ML estimates for possibly hypothetical materials (not calculations).

ML-r2SCAN with HSE06 band edges run on Nb3Sb/β-Ga2O3(-201) contact (remark: this method failed a lab check) finished: electron barrier = -0.05 eV
ML-r2SCAN with HSE06 band edges run on Zr2Ga/Ge(111) contact (remark: this method failed a lab check) finished: electron barrier = 0.49 eV
ML-r2SCAN with HSE06 band edges run on WGe2/AlGaAs2(001) contact (remark: this method failed a lab check) finished: electron barrier = 0.93 eV
ML-r2SCAN with HSE06 band edges run on Mo3Si/diamond(110) contact (remark: this method failed a lab check) finished: electron barrier = 4.34 eV
ML-r2SCAN with HSE06 band edges run on TiAl3/Ge(110) contact (remark: this method failed a lab check) finished: electron barrier = 0.45 eV
ML-r2SCAN with HSE06 band edges run on Ti2N/Si(110) contact (remark: this method failed a lab check) finished: electron barrier = 0.42 eV
ML-r2SCAN with HSE06 band edges run on Nb6C5/Si(111) contact, with Pd segregation (remark: this method failed a lab check) finished: electron barrier = 0.45 eV
ML-r2SCAN with HSE06 band edges run on ErPt2/H-terminated diamond(110) contact (remark: this method failed a lab check; 4f levels left out) finished: electron barrier = 4.58 eV
ML-r2SCAN with HSE06 band edges run on Cr3Ge on c-BN(001) (remark: this method failed a lab check) finished: electron barrier = 3.27 eV
ML-r2SCAN with HSE06 band edges run on ZrNi on c-BN(110) (remark: this method failed a lab check) finished: electron barrier = 3.07 eV
ML-r2SCAN with HSE06 band edges run on NiAs/6H-SiC(000-1) contact (remark: this method failed a lab check) finished: electron barrier = 1.19 eV
ML-r2SCAN with HSE06 band edges run on TaPd3/GaN(0001) contact (remark: this method failed a lab check) finished: electron barrier = 0.94 eV
ML-r2SCAN with HSE06 band edges run on TiCr2/AlGaN2(0001) contact (remark: this method failed a lab check) finished: electron barrier = 0.95 eV
ML-r2SCAN with HSE06 band edges run on HfC on Si(110) (remark: this method failed a lab check) finished: electron barrier = 0.42 eV
ML-r2SCAN with HSE06 band edges run on TiIr/ZnS(001) contact (remark: this method failed a lab check) finished: electron barrier = 1.03 eV
ML-r2SCAN with HSE06 band edges run on VNi2Ga/Si(110) contact, with Al segregation (remark: this method failed a lab check) finished: electron barrier = 0.46 eV
ML-r2SCAN with HSE06 band edges run on TaRu on Si(001), with segregated Bi (remark: this method failed a lab check) finished: electron barrier = 0.48 eV
ML-r2SCAN with HSE06 band edges run on TaV2/α-Ga2O3(0001) contact (remark: this method failed a lab check) finished: electron barrier = 0.20 eV
ML-r2SCAN with HSE06 band edges run on HfW2/α-Ga2O3(0001) contact (remark: this method failed a lab check) finished: electron barrier = 0.15 eV
ML-r2SCAN with HSE06 band edges run on Y3Au2/4H-SiC(0001) contact (remark: this method failed a lab check) finished: electron barrier = 1.18 eV
ML-r2SCAN with HSE06 band edges run on Nb2Se3/AlAs(110) contact (remark: this method failed a lab check) finished: electron barrier = 1.05 eV
ML-r2SCAN with HSE06 band edges run on YGa on AlGaAs2(001) (remark: this method failed a lab check) finished: electron barrier = 0.60 eV
ML-r2SCAN with HSE06 band edges run on TiCu2Al on H-terminated diamond(110) (remark: this method failed a lab check) finished: electron barrier = 4.91 eV
ML-r2SCAN with HSE06 band edges run on TiCu2Al on Si(110) (remark: this method failed a lab check) finished: electron barrier = 0.35 eV